Estimates, from a fitted model

For each compound: ML-estimated bulk modulus B [gigapascals]; ML-estimated Debye temperature θ_D [kelvin]
Zn0.422Ga0.351In0.0619S (F-43m, cubic) is 59 308
Mg0.96Mn0.04O2H2 is 41.3 570
Ge2Nd2Zn is 79 314
Cs3O4P is 32.1 189
CaBi2Ru2 is 77 189
As2Pd3S8 is 18.3 186
Al8Cr4Ni is 117 524
B12LaRu4 is 238 674